Neither calculated nor measured, every value below is a machine-learned model's estimate of what the named method would find. Some random noise has been added.

The bulk-to-interface segregation energy obtained with estimated r2SCAN for Cr₃Si (A15) on Si(110) with interstitial tantalum at the interface (remark: an idealized interface) is -3.0 eV.
In the case of the gallium-on-Si substitution at the plane of contact between IrSi and SiGe(110) (remark: an idealized interface), the minimum segregation energy (interface minus semiconductor interior, at the most favourable site) from estimated r2SCAN is -0.1 eV.
The entry for substitutional tin on the Si site at an interface site in the ZrIr₂/Si(100) stack (remark: an idealized interface) records the estimated r2SCAN best-site segregation energy (interface minus semiconductor interior) as about -0.45 eV.
The estimated r2SCAN functional places the segregation energy per atom (most stable interface position minus a position inside the semiconductor) for the PdGe (MnP type)/Si(111) interface with interstitial iron (remark: an idealized interface) at -1.8 eV.
Turning to the CaAl₂/Si(111) heterointerface hosting niobium at an interstitial site (remark: an idealized interface), the estimated r2SCAN segregation energy (energy change on moving the dopant from inside the semiconductor to its most stable interface site) amounts to -1.2 eV.
For the segregation energy (minimum dopant energy over interface sites minus its energy within the semiconductor) of the Er₃Si₅/Si(110) interface with an interstitial manganese atom (remark: an idealized interface), estimated r2SCAN yields -2.8 eV.
For a system consisting of CaO on Si(100) with a single sulfur interstitial at the interface (remark: an idealized interface; a learned potential made the glass), the estimated r2SCAN segregation energy (energy change on moving the dopant from inside the semiconductor to its most stable interface site) is -1.9 eV.
For the segregation energy (minimum dopant energy over interface sites minus its energy within the semiconductor) of Ni₂Ge on Si(110) with silver at an interstitial site at the interface (remark: an idealized interface), estimated r2SCAN yields about -1.8 eV.
Question: For interstitial copper where GdSi meets Si(110) (remark: an idealized interface), what is the dopant segregation energy (best interface site relative to the semiconductor interior, negative if the interface is preferred) in estimated r2SCAN? Answer: about -1.42 eV.
Estimated r2SCAN interfacial segregation energy (energy at the preferred interface site, taking the semiconductor interior as zero) for an extra manganese atom between lattice sites at the interface of Si(100) with an overlayer of Nb₃Ge (A15) (remark: an idealized interface): -2.7 eV.
According to estimated r2SCAN, the best-site segregation energy for one nitrogen atom in an interstitial position at the Si(111) face beneath a layer of PdGe (remark: an idealized interface) equals -1.17 eV.
For the ZrSi/Ge(100) heterointerface hosting the tin-on-Ge substitution (remark: an idealized interface), we find the estimated r2SCAN interfacial segregation energy (energy at the preferred interface site, taking the semiconductor interior as zero) to be -0.29 eV.
Based on estimated r2SCAN, the best-site segregation energy (interface minus semiconductor interior) for the sulfur interstitial at the boundary between Ge(111) and a film of ScAs (remark: an idealized interface) is estimated at -2.1 eV.
Question: For an interface between ScGa₂ and Si(100) containing an interstitial titanium atom (remark: an idealized interface), what is the interface segregation energy (lowest-energy interface site minus semiconductor bulk site) in estimated r2SCAN? Answer: -1.06 eV.
For an extra tantalum atom between lattice sites at the buried interface of Gd₃Si₅-covered Si(110) (remark: an idealized interface), the segregation energy per dopant atom expected from estimated r2SCAN is about -3.38 eV.
Q: What is the estimated r2SCAN segregation energy per dopant atom for an interstitial aluminum atom at the boundary between Si(111) and a film of Mo₃P (relaxed from COD 4333614) (remark: an idealized interface)? A: about -2.5 eV.
If estimated r2SCAN is used for one nitrogen atom in an interstitial position at the buried interface of Zn-covered Si(100) (remark: an idealized interface), the resulting dopant segregation energy (positive if the dopant prefers the semiconductor interior to every interface site) is about -2.01 eV.
Result for a single nickel interstitial located at the Si(111)/Ti₃Rh₅ boundary (remark: an idealized interface), estimated r2SCAN level, bulk-to-interface segregation energy: about -2.1 eV.
